{"formula": "SSnO3", "sg": "C2/c", "xc": "ML-DFT-r2SCAN", "hole effective mass [m_0]": 1.84}
{"formula": "RbVO₃", "sg": "P2/c", "case": "(001) facet, from the bulk band edges", "xc": "ML-DFT-HSE06", "E_vac − E_VBM [eV]": 7.59}